Machine-learning estimates, not calculations

ML-estimated r2SCAN+rVV10 gives the SmRh (110)/HoRh (110) interface a W_sep of 3.22 J/m^2.

ML-estimated r2SCAN+rVV10 predicts that the RbCl (110)/In2Si2O7 (010) interface has a W_sep of 1.11 J/m^2.

ML-estimated r2SCAN+rVV10 predicts that the Ti3O (10-11)/HfW2 (110) interface has a W_sep of 4.87 J/m^2.

ML-estimated r2SCAN+rVV10 predicts that the MoC (10-10)/Ba2ZnN2 (101) interface (remark: this method failed a lab check: work of separation) has a W_sep of 0.95 J/m^2.

ML-estimated r2SCAN+rVV10 predicts that the HfB12 (100)/TiGa3 (001) interface has a W_sep of 3.82 J/m^2.

ML-estimated r2SCAN+rVV10 gives the Ta2Se3 (10-1)/Hf (0001) interface a W_sep of 2.19 J/m^2.

ML-estimated r2SCAN+rVV10 predicts that the PtSi (100)/monoclinic MoTe2 (001) interface has a W_sep of 0.84 J/m^2.

ML-estimated r2SCAN+rVV10 gives the Os (10-11)/ScAl3N4 (010) [wurtzite (11-20)] interface (remark: this method failed a lab check: work of separation) a W_sep of 2.73 J/m^2.

ML-estimated r2SCAN+rVV10 gives the Ta2Si (101)/Pt2Si3 (10-10) interface a W_sep of 3.33 J/m^2.

ML-estimated r2SCAN+rVV10 gives the HfW2 (110)/FeNi (001) interface a W_sep of 5.13 J/m^2.

ML-estimated r2SCAN+rVV10 gives the HoHg (111)/Pd (100) interface a W_sep of 4.03 J/m^2.

ML-estimated r2SCAN+rVV10 predicts that the TiN (100)/PtS (110) interface (remark: this method failed a lab check: work of separation) has a W_sep of 1.56 J/m^2.

ML-estimated r2SCAN+rVV10 gives the Ni3Sn4 (001)/CsO (010) interface (remark: this method failed a lab check: work of separation) a W_sep of 0.63 J/m^2.

ML-estimated r2SCAN+rVV10 gives the ZrAl3 (001)/SrPd5 (0001) interface a W_sep of 4.94 J/m^2.

ML-estimated r2SCAN+rVV10 gives the Ti2C (111)/cubic TaN (100) interface a W_sep of 3.96 J/m^2.

ML-estimated r2SCAN+rVV10 predicts that the Pt (110)/BiS2 (110) interface (remark: this method failed a lab check: work of separation) has a W_sep of 2.36 J/m^2.

ML-estimated r2SCAN+rVV10 predicts that the Zr2Ni (101)/cubic La (100) interface has a W_sep of 2.36 J/m^2.

ML-estimated r2SCAN+rVV10 gives the NiB (111)/Ru (0001) interface a W_sep of 4.48 J/m^2.

ML-estimated r2SCAN+rVV10 gives the TaS2 (0001)/Fe3Si (100) interface a W_sep of 2.6 J/m^2.

ML-estimated r2SCAN+rVV10 gives the body-centered cubic W (100)/CuS (0001) interface a W_sep of 3.96 J/m^2.

ML-estimated r2SCAN+rVV10 predicts that the Ca (100)/BaNbO3 (110) interface has a W_sep of 1.49 J/m^2.

ML-estimated r2SCAN+rVV10 gives CoAl (110) bonded to MgWO4 (−111) (remark: this method failed a lab check: a work of adhesion's change between two substrates) a W_sep of 1.14 J/m^2.

ML-estimated r2SCAN+rVV10 gives the Sb2Te (0001)/RbLuO2 (10-14) interface (remark: this method failed a lab check: work of separation) a W_sep of 0.37 J/m^2.

ML-estimated r2SCAN+rVV10 predicts that P2/c InNbO4(11-1) on P2/c ZnWO4(111) has a W_sep of 1.16 J/m^2.

ML-estimated r2SCAN+rVV10 predicts that the Pd2Si (10-10)/SrSn2As2 (0001) interface has a W_sep of 1.23 J/m^2.

ML-estimated r2SCAN+rVV10 predicts that Al (001) bonded to Ni2Si (100) (remark: this method has passed no lab check, and failed one on pairs that react) has a W_sep of 3.1 J/m^2.

ML-estimated r2SCAN+rVV10 gives P63/mmc Be(0001) on P21/c Pd7Se2(001) a W_sep of 3.13 J/m^2.

ML-estimated r2SCAN+rVV10 gives the Cu2HgSiS4 (110)/hexagonal GaN (10-10) interface a W_sep of 0.75 J/m^2.

ML-estimated r2SCAN+rVV10 gives the Co2B (101)/Ru5Si3 (010) interface a W_sep of 4.23 J/m^2.

ML-estimated r2SCAN+rVV10 gives the RbI (100)/AlGaAs2 (001) [zincblende (100)] interface a W_sep of 0.29 J/m^2.

ML-estimated r2SCAN+rVV10 predicts that the SrZrN2 (10-14)/Ba2ZnSb2 (010) interface has a W_sep of 0.77 J/m^2.

ML-estimated r2SCAN+rVV10 predicts that Fm-3m NdSb(100) on P4/nmm LaSF(001) (remark: this method failed a lab check: work of separation) has a W_sep of 0.56 J/m^2.